Surrogate-model predictions

| Crystal | Functional | Remark | Result |
|---|---|---|---|
| cation-ordered rock-salt Li3NbO4 (100) covered by tetragonal BaNb7O9 (001) | ML-estimated r2SCAN+rVV10 | this method failed a lab check: work of separation | interface separation energy 1.59 J/m2 |
| tetragonal TiSb2 (112) covered by hexagonal Zr (0001) | ML-estimated r2SCAN+rVV10 | - | interface separation energy 3.22 J/m2 |
| cubic ScPdSb (110) covered by tetragonal Zr3GeO8 (101) | ML-estimated r2SCAN+rVV10 | - | interface separation energy 1.89 J/m2 |
| cubic Pd3Sn (110) covered by antifluorite Ir2P (110) | ML-estimated r2SCAN+rVV10 | - | interface separation energy 3.67 J/m2 |
| Tl (0001)–TiSi (110) interface | ML-estimated r2SCAN+rVV10 | this method has passed no lab check, and failed one on pairs that react | work of interfacial separation per unit area 1.25 J/m2 |
| P63/mmc Be(10-10) on Pnma SrNbO3(100) | ML-estimated r2SCAN+rVV10 | - | interface separation energy 2.38 J/m2 |
| tetragonal Nb5Te4 (110) covered by tetragonal MnPd (001) | ML-estimated r2SCAN+rVV10 | - | interface separation energy 1.7 J/m2 |
| Im-3m Fe(100) on I41md NbAs(103) | ML-estimated r2SCAN+rVV10 | - | interface separation energy 3.26 J/m2 |
| cubic Li2S (111) covered by orthorhombic InS (010) | ML-estimated r2SCAN+rVV10 | - | interface separation energy 0.4 J/m2 |
| R3m Sb2TeSe2(0001) on I4/mmm Sr4P2O(101) | ML-estimated r2SCAN+rVV10 | - | interface separation energy 0.61 J/m2 |
| K(110) on Nb-ended NbB2(0001) (aluminium diboride structure) | ML-estimated r2SCAN+rVV10 | this method has passed no lab check, and failed one on pairs that react | work of interfacial separation per unit area 0.77 J/m2 |
| zinc-blende BeTe (100) covered by fcc Pd (100) | ML-estimated r2SCAN+rVV10 | this method failed a lab check: work of separation | interface separation energy 2.8 J/m2 |
| monoclinic Cu2SnS3 (010) covered by hexagonal Hf5Si3 (10-10) | ML-estimated r2SCAN+rVV10 | this method failed a lab check: work of separation | interface separation energy 3.31 J/m2 |
| Pm-3m Sr3SnO(110) on F-43m ScPdSb(110) | ML-estimated r2SCAN+rVV10 | this method failed a lab check: work of separation | interface separation energy 1.03 J/m2 |
| Ti (0001)–LiGaO2 (010) interface | ML-estimated r2SCAN+rVV10 | this method failed a lab check: a work of adhesion's change between two substrates | work of interfacial separation per unit area 3.67 J/m2 |
| ε-ZnO2H2 (101) covered by orthorhombic TiSi (210) | ML-estimated r2SCAN+rVV10 | this method failed a lab check: work of separation | interface separation energy 1.15 J/m2 |
| orthorhombic BaNb2O6 (021) covered by rock-salt HoAs (100) | ML-estimated r2SCAN+rVV10 | this method failed a lab check: work of separation | interface separation energy 0.69 J/m2 |
| orthorhombic AgCuS (110) covered by tetragonal AlGaAs2 (001) [zincblende (100)] | ML-estimated r2SCAN+rVV10 | - | interface separation energy 1.09 J/m2 |
| pyrite-type PdAs2 (110) covered by cubic Ti2C (110) | ML-estimated r2SCAN+rVV10 | - | interface separation energy 4.35 J/m2 |
| Sr (001)–Ti-terminated Ti2AlN (0001) interface | ML-estimated r2SCAN+rVV10 | this method has passed no lab check, and failed one on pairs that react | work of interfacial separation per unit area 1.84 J/m2 |
| tetragonal NdOBr (001) covered by cubic LiCl (100) | ML-estimated r2SCAN+rVV10 | - | interface separation energy 0.18 J/m2 |
| orthorhombic Ti3B4 (001) covered by bcc Mo (110) | ML-estimated r2SCAN+rVV10 | - | interface separation energy 3.87 J/m2 |
| tetragonal PtS (101) covered by cubic ZrRh3 (100) | ML-estimated r2SCAN+rVV10 | this method failed a lab check: work of separation | interface separation energy 3.01 J/m2 |
| L12 Ni3Si (100) covered by cubic TiC (100) | ML-estimated r2SCAN+rVV10 | - | interface separation energy 3.88 J/m2 |